Surrogate-model predictions

4H-SiC (P63mc), interstitial Fe next to interstitial Fe
functional: ML-estimated HSE06
complex binding energy (energy cost of separating the pair) for E$_{F}$ at the CBM: 0.56 eV

2H-tungsten(IV) sulfide, rhenium–iron complex (Re$_{W}$–Fe$_{i}$)
functional: ML-estimated HSE06
complex binding energy (energy cost of separating the pair) for Re$_{W}^{×}$ + Fe$_{i}^{×}$ -> (Re$_{W}$-Fe$_{i}$)$^{×}$: 0.44 eV

zinc-blende gallium(III) antimonide (F$\bar{4}$3m, cubic), carbon–antimony complex (C$_{Sb}$–Sb$_{i}$)
functional: ML-predicted HSE06
complex binding energy (energy cost of separating the pair) for C$_{Sb}$′ + Sb$_{i}^{×}$ -> (C$_{Sb}$-Sb$_{i}$)′: 0.62 eV

HfSiO4 (I41/amd), Cd on Si's site next to La on Hf's site
functional: ML-HSE06
complex binding energy (energy cost of separating the pair) for Cd$_{Si}$′′ + La$_{Hf}$′ -> (Cd$_{Si}$-La$_{Hf}$)′′′: -0.68 eV

diamond cubic elemental silicon (Fd$\bar{3}$m, cubic), platinum–titanium complex (Pt$_{Si}$–Ti$_{Si}$)
functional: estimated HSE06
complex binding energy (energy cost of separating the pair) for Pt$_{Si}^{×}$ + Ti$_{Si}^{×}$ -> (Pt$_{Si}$-Ti$_{Si}$)$^{×}$: 0.58 eV

hafnium(IV) oxide (Pca2$_{1}$, orthorhombic), cadmium–scandium complex (Cd$_{Hf}$–Sc$_{Hf}$)
functional: surrogate HSE06
complex binding energy (energy cost of separating the pair) for Cd$_{Hf}^{•}$ + Sc$_{Hf}^{×}$ -> (Cd$_{Hf}$-Sc$_{Hf}$)$^{•}$: 0.78 eV

wurtzite aluminium nitride, lithium–nitrogen complex (Li$_{Al}$–N$_{i}$)
functional: estimated HSE06
complex binding energy (energy cost of separating the pair) for Li$_{Al}$′′ + N$_{i}^{×}$ -> (Li$_{Al}$-N$_{i}$)′′: 0.86 eV

cubic yttrium sesquioxide (Ia$\bar{3}$, cubic), indium–yttrium complex (In$_{Y}$–Y$_{O}$)
functional: ML-predicted HSE06
complex binding energy (energy cost of separating the pair) for In$_{Y}$′ + Y$_{O}$′ -> (In$_{Y}$-Y$_{O}$)′′: 1.4 eV

zinc-blende SiGe, nitrogen–carbon complex (N$_{Si}$–C$_{i}$), ordered arrangement of the alloy atoms
functional: ML-predicted HSE06
complex binding energy (energy cost of separating the pair) for neutral pair from neutral constituents: 2.08 eV

zinc-blende ZnS, oxygen–vacancy complex (O$_{S}$–Va$_{Zn}$)
functional: ML-predicted HSE06
complex binding energy (energy cost of separating the pair) for O$_{S}^{×}$ + Va$_{Zn}^{•}$ -> (O$_{S}$-Va$_{Zn}$)$^{•}$: 0.89 eV

zinc-blende CdTe (F-43m), Re on Cd's site next to Te on Cd's site
functional: estimated HSE06
complex binding energy (energy cost of separating the pair) for Re$_{Cd}^{×}$ + Te$_{Cd}^{×}$ -> (Re$_{Cd}$-Te$_{Cd}$)$^{×}$: 0.18 eV

wurtzite zinc monoxide (P6$_{3}$mc, hexagonal), aluminum–tellurium complex (Al$_{Zn}$–Te$_{O}$)
functional: surrogate HSE06
complex binding energy (energy cost of separating the pair) for E$_{F}$ at the CBM: -0.04 eV

hafnium zirconate (Pc, monoclinic), iron–nitrogen complex (Fe$_{Zr}$–N$_{O}$), ordered arrangement of the alloy atoms
functional: surrogate HSE06
complex binding energy (energy cost of separating the pair) for Fe$_{Zr}^{×}$ + N$_{O}^{•••}$ -> (Fe$_{Zr}$-N$_{O}$)$^{•••}$: 1.95 eV

monoclinic gallium sesquioxide, arsenic–hafnium complex (As$_{O}$–Hf$_{Ga}$)
functional: ML-estimated HSE06
complex binding energy (energy cost of separating the pair) for neutral pair from neutral constituents: 1.75 eV

Si2N2O (Cmc21), Mo on Si's site next to a vacancy of Si
functional: ML-HSE06
complex binding energy (energy cost of separating the pair) for Mo$_{Si}^{••}$ + Va$_{Si}^{×}$ -> (Mo$_{Si}$-Va$_{Si}$)$^{••}$: 1.07 eV

zinc-blende gallium monoarsenide, barium–oxygen complex (Ba$_{Ga}$–O$_{As}$)
functional: ML-predicted HSE06
complex binding energy (energy cost of separating the pair) for E$_{F}$ at the VBM: 1.34 eV